{"compound": "SrMoO3 (110) (cubic perovskite type)–CoAl (110) interface", "method": "ML-r2SCAN+rVV10", "remark": "this method failed a lab check", "ideal work of separation (W_sep) [J/m2]": 2.07}
{"compound": "Ga2Ni7Sc3", "space_group": "#166", "method": "ML-r2SCAN", "plasma frequency ω_p [eV]": 3.14}